Ac2BiH6Br3 (Cc) was studied in ML-r²SCAN + SOC, where its r2SCAN E_g w/ SOC equals 2.75 eV. Ti4Pt3Zn (Pmmm) was studied in ML-DFT (r2SCAN), where its worst-axis ρ_0λ equals 16.1 ×10⁻¹⁶ Ω m². Within ML-r²SCAN+rVV10, AgCuAl2S4 (I-42m) is found to have a constant-volume specific heat (Cv, 298 K) of 0.495 J/(g K). Within ML-DFT (r2SCAN), Ti2PdAl3 (P63/mmc) is found to have a small-sphere absorption in water over the 400–700 nm range of 16.9 μm²/μm³. TiSbSe2 (R-3m) was studied in ML-r²SCAN+rVV10, where its total magnetic moment per atom equals 0.001 μ_B/atom. Within ML-DFT (r2SCAN), Sr2Mg2ZrS5 (F222) is found to have a F_vib(298 K) of -10 meV/atom. Within ML-DFT (r2SCAN), TaIr2Ga4 (Immm) is found to have an ε_2^inter(2 eV) of 18.8. Within ML-r²SCAN+rVV10, BaPS4 (P-1) is found to have a F_vib(200 K) of 20.8 meV/atom. Bi12Te2As9Se (P-3m1) was studied in ML-r²SCAN+rVV10, where its cohesive energy equals 2.83 eV per atom. CaGe4 (Imma) was studied in ML-DFT (r2SCAN), where its worst-axis ρ_0λ equals 25.5 ×10⁻¹⁶ Ω m². Within ML-DFT (r2SCAN), Y2TiCr5GeC2 (Amm2) is found to have an ε_2^inter(0.5 eV) of 33.0. Hf2ZrGeO8 (I-42m) was studied in ML-DFT (r2SCAN), where its Fröhlich α (holes) equals 4.0.